Machine-learning estimates, not calculations

crystal, space group, case, method, remark, result
diamond-cubic Ge, Fd-3m, defect pair of an interstitial iron atom and carbon on a lattice site (Fe_{i}–C_{Ge}), surrogate hybrid DFT (HSE06), shallow levels aren't counted, transition level above valence band (+1/0) 0.47 eV
2H-WS2, -, defect pair of titanium substituting for tungsten and oxygen substituting for sulfur (TiW–OS), surrogate hybrid DFT (HSE06), shallow levels aren't counted, transition level above valence band (-1/-2) 0.71 eV
alpha-Al2O3, R-3c, defect pair of tellurium substituting for oxygen and chlorine substituting for oxygen (TeO–ClO), estimated hybrid DFT (HSE06), shallow levels aren't counted, transition level above valence band (+2/+1) 1.83 eV
4H-SiC, P63mc, defect pair of an interstitial sodium atom and an interstitial manganese atom (Na_{i}–Mn_{i}), ML-hybrid DFT (HSE06), shallow levels aren't counted, transition level above valence band (+2/+1) 1.6 eV